Machine-learning estimates, not calculations

Q: What does estimated DFT-HSE06 give for Mn on Al's site next to Ti on Al's site in wurtzite AlN (P63mc) (remark: shallow levels aren't counted)?
A: The transition level ε(-/2-) measured from the VBM is 5.53 eV.

Q: What does estimated DFT-HSE06 give for the lanthanum–carbon complex (LaSn–CO) in cassiterite (O2Sn) (remark: shallow levels aren't counted)?
A: The transition level ε(3+/+) measured from the VBM is 2.02 eV.

Task: estimate the estimated DFT-r2SCAN result for the niobium–vacancy pair moving on the magnesium sublattice in MgO (1+ charge state).
Answer: migration barrier 3.52 eV

Task: estimate the ML-predicted DFT-HSE06 result for arsenic hopping between interstitial positions in HfO2 (Pca21) (polar orthorhombic, 3+ charge state).
Answer: migration barrier 2.26 eV

Task: estimate the ML-DFT-HSE06 result for the iron–arsenic complex (Fe_i–As_Mo) in 2H-MoS2 (P63/mmc).
Answer: binding energy E_b (As_Mo[-] + Fe_i[2+] -> (As_Mo–Fe_i)[+], positive means attraction) 1.33 eV

Task: estimate the ML-predicted DFT-HSE06 result for a defect pair of interstitial vanadium and interstitial fluorine in GaN (remark: shallow levels aren't counted).
Answer: transition level ε(2+/+) measured down from the CBM 1.51 eV

Q: What does ML-DFT-HSE06 give for the chlorine–boron complex (ClO–BZr) in monoclinic O2Zr (remark: shallow levels aren't counted)?
A: The transition level ε(-/2-) measured from the VBM is 5.04 eV.

Task: estimate the surrogate DFT-r2SCAN result for the potassium–vacancy pair moving on the silicon sublattice in CoSi2 (Fm-3m) (fluorite-type).
Answer: migration barrier 2.38 eV